Estimated by a model fitted to DFT

| Formula | Functional | Remark | Work of separation [J/m²] |
|---|---|---|---|
| Pm(0001)/LuNbO₄(221̄) interface | estimated r²SCAN+rVV10 | this method failed a lab check: work of separation | 1.9 |
| Ti₂O(0001)/Nb₂B₃(111) interface | estimated r²SCAN+rVV10 | - | 4.64 |
| Pm-3m FeRh(100) on F-43m NbRuSb(110) | estimated r²SCAN+rVV10 | this method failed a lab check: work of separation | 3.2 |
| OsSb₂(010)/Ca₂SnO₄(010) interface | estimated r²SCAN+rVV10 | - | 1.73 |
| Ba₄As₂O(110)/NaF(100) interface | estimated r²SCAN+rVV10 | - | 0.26 |
| P6/mmm TaB2(0001) on R-3 CaSnO3(01-12) | estimated r²SCAN+rVV10 | this method failed a lab check: work of separation | 2.65 |
| Ni(111) in contact with CoSi(110) | estimated r²SCAN+rVV10 | this method has passed no lab check, and failed one on pairs that react | 3.9 |
| Ta₂C(011̄1)/AgScSe₂(101̄2) interface | estimated r²SCAN+rVV10 | this method failed a lab check: work of separation | 1.77 |